Q: What does ML-HSE06 + spin-orbit coupling give for In0.5Al0.5As/In0.75Al0.25P on In0.875Al0.125As(001) (remark: this method failed a lab check)?
A: The valence band offset ΔE<sub>v</sub> (positive if lower in In<sub>0.75</sub>Al<sub>0.25</sub>P) is 0.17 eV.

Q: What does ML-DFT-r2SCAN give for V<sub>Ta</sub><sup>0</sup> in tetragonal strontium bismuth tantalum oxide (tantalum-rich environment)?
A: The formation enthalpy is 15.29 eV.

Q: What does ML-DFT-r2SCAN give for SrRhCd(10-1) surface [P2<sub>1</sub>/c]?
A: The E<sub>surf</sub> is 0.78 J m-2.

Q: What does ML-DFT-r2SCAN give for ZnCeY<sub>3</sub>Si<sub>3</sub>O<sub>13</sub>(20-1) surface [P2<sub>1</sub>]?
A: The E<sub>vac</sub> − E<sub>VBM</sub> is 3.64 eV.

Q: What does ML-DFT-r2SCAN give for LuNb<sub>4</sub>Cd<sub>2</sub>Bi<sub>3</sub>O<sub>18</sub> [Cmc2<sub>1</sub>]?
A: The mean κ<sub>lat</sub> at 300 K with no phonon–isotope scattering (r2SCAN phonon BTE) is 1.19 W/(m K).

Task: estimate the ML-r²SCAN+rVV10 result for Bi<sub>2</sub>Se<sub>3</sub> monolayer/PdTe<sub>2</sub>.
Answer: unrelaxed work of separation W<sub>sep</sub> 0.30 J m-2

Task: estimate the ML-r²SCAN+rVV10 result for TlInSe<sub>2</sub>(110)/In<sub>2</sub>Si<sub>2</sub>O<sub>7</sub>(110) (remark: this method failed a lab check).
Answer: work of separation 0.43 J m-2

Task: estimate the ML-DFT-r2SCAN result for Pb3Y on amorphous Al2O3 (remark: a learned potential made the glass; this method failed a lab check).
Answer: effective work function 3.78 eV